Ba2Mg3Al in Fmmm
functional: ML-r²SCAN
imaginary part of the relative permittivity at 633 nm: 9.9

ordered Sr$_{0.5}$Ca$_{0.5}$ in Fmmm
functional: ML-r²SCAN
imaginary part of the relative permittivity at 633 nm: 4.0

SrCoZnP (strontium cobalt zinc phosphide) in P4/nmm
functional: ML-r²SCAN+rVV10
imaginary part of the relative permittivity at 633 nm: 8.9

Mg$_{4}$TiAlCu$_{2}$ intermetallic in P1
functional: ML-r²SCAN
imaginary part of the relative permittivity at 633 nm: 26.3

CaGa$_{2}$Sb (calcium gallium antimonide) in Amm2
functional: ML-r²SCAN+rVV10
imaginary part of the relative permittivity at 633 nm: 25.1

SrAlAuBi$_{2}$ intermetallic in P2$_{1}$/m
functional: ML-r²SCAN+rVV10
imaginary part of the relative permittivity at 633 nm: 19.7

Hf2Fe6Pd3Ag in P4/mmm
functional: ML-r²SCAN
imaginary part of the relative permittivity at 633 nm: 23.3

Sr3Ni4Ir2Ga6 in Immm
functional: ML-r²SCAN
imaginary part of the relative permittivity at 633 nm: 15.9